Surrogate-model predictions for materials that may not exist (not first-principles results).

Calculations on Ba5Hg5Te2Pd6 in R3 with ML-r²SCAN+rVV10 yield a bulk modulus K of 52 GPa.

Calculations on Ti4B2N in C2/m with ML-r²SCAN yield a bulk modulus K of 206 GPa.

With ML-r²SCAN, we obtain for CdInAsS in R3m a bulk modulus K of 58 GPa.

Calculations on Ru7RhTa16 in Imm2 with ML-r²SCAN yield a bulk modulus K of 255 GPa.

Calculations on V2MnFeNi2Al2 in Pmma with ML-r²SCAN yield a bulk modulus K of 150 GPa.

Calculations on La2NiInO6 in P21/c with ML-r²SCAN+U yield a bulk modulus K of 157 GPa.

Calculations on BaHgSe2 in C2/m with ML-GGA-PBEsol yield a bulk modulus K of 25.6 GPa.

With ML-r²SCAN, we obtain for TiAlGe in P4/nmm a bulk modulus K of 116 GPa.

Calculations on AgMgCo in P3m1 with ML-GGA-PBEsol yield a bulk modulus K of 98 GPa.

With ML-r²SCAN+rVV10, we obtain for TiV3Te4Se4 in P-4m2 a bulk modulus K of 32.5 GPa.

Calculations on LaMgIrO6 in P312 with ML-r²SCAN yield a bulk modulus K of 122 GPa.

Calculations on Ca2CuAl3 in P63/mmc with ML-r²SCAN yield a bulk modulus K of 64 GPa.

Calculations on KAs2Te4 in P1 with ML-r²SCAN+rVV10 yield a bulk modulus K of 13.7 GPa.

With ML-r²SCAN, we obtain for PrCu2Sn2 in P4/nmm a bulk modulus K of 87 GPa.

Calculations on K2Mn(OH)6 in R-3 with ML-r²SCAN+U+rVV10 yield a bulk modulus K of 36.2 GPa.

Calculations on CaScCo2C2 in P-4m2 with ML-r²SCAN yield a bulk modulus K of 121 GPa.

With ML-r²SCAN, we obtain for Sr3CaIn24Pd16 in Cmmm a bulk modulus K of 85 GPa.

With ML-r²SCAN+rVV10, we obtain for CdZnSn2As4 in I-42m a bulk modulus K of 61 GPa.

With ML-r²SCAN, we obtain for SrPdSi in P213 a bulk modulus K of 74 GPa.

With ML-r²SCAN, we obtain for LuZrSbS6 in Pbam a bulk modulus K of 30.2 GPa.

With ML-r²SCAN+rVV10, we obtain for SrSe2O in P21 a bulk modulus K of 37.0 GPa.

Calculations on Cs4Hg3ZnAl4Te12 in C2/c with ML-r²SCAN yield a bulk modulus K of 19.7 GPa.

Calculations on NbIrCuAl in P-1 with ML-r²SCAN yield a bulk modulus K of 204 GPa.

With ML-r²SCAN, we obtain for BeSc2GeS6 in P21/c a bulk modulus K of 60 GPa.